Rough figures, taken from calculations and perturbed at random

Q: What does approximate HSE06 give for Mg on Hf's site next to interstitial H in polar orthorhombic HfO2 (remark: the host may rearrange around Mg_Hf–H_i(+2); a lower state of Mg_Hf–H_i(+2) may be missing; the host may rearrange around Mg_Hf(+1))?
A: The binding energy for Mg_Hf(+1) + H_i(+1) → Mg_Hf–H_i(+2) is 0.43 eV.